# Surrogate-model predictions for possibly hypothetical materials

| Compound | Symmetry | Functional | max. longitudinal piezo coefficient d [pC/N] |
|---|---|---|---|
| Eu2YAs9O27 | Cc | ML-r²SCAN | 3.5 |
| MgInGaTeSe3 | P1 | ML-r2SCAN+rVV10 and r2SCAN | 5.2 |
| Cd3B6Te2Se10 | P1 | ML-r2SCAN+rVV10 and r2SCAN | 2.0 |
| CdBeO2 | P3m1 | ML-r²SCAN | 14.3 |
| AuAl5S8 | F-43m | ML-r²SCAN | 1.6 |
| SeZrO4 | I41md | ML-r2SCAN+U and HSE06 | 12.1 |
| Y3BiO6 (yttrium bismuth oxide) | Cmc21 | ML-r²SCAN | 7.8 |
| CuAl5S8 (copper aluminum sulfide) | F-43m | ML-r²SCAN | 0.6 |
| AgScSeS | R3m | ML-r²SCAN | 12.0 |
| SrMg3O4 (strontium magnesium oxide) | P-62c | ML-r²SCAN | 2.7 |
| NbV3Ag12Te16 (niobium vanadium silver telluride) | I-42d | ML-r2SCAN+rVV10 and r2SCAN | 10.3 |
| Sm3FeGaS7 (samarium iron gallium sulfide) | P63 | ML-r2SCAN and HSE06 | 23.1 |
| MgGa2SiN4 | I-42m | ML-r²SCAN | 2.0 |
| Hg3AsSe4Br | P63mc | ML-r²SCAN | 7.3 |
| RaLaAuO2(NiO3) | P4bm | ML-r2SCAN and HSE06 | 11.9 |
| YInO3 (yttrium indium oxide) | P63cm | ML-r²SCAN | 0.4 |